tetragonal CaSnP [P4/nmm]
functional: ML-r2SCAN+rVV10
imaginary part of the dielectric constant due to interband transitions at 2 eV: 9

orthorhombic MnPtS$_{2}$ [Pmna]
functional: ML-r²SCAN
F$_{vib}$ including zero-point energy at 298 K: -5 meV/atom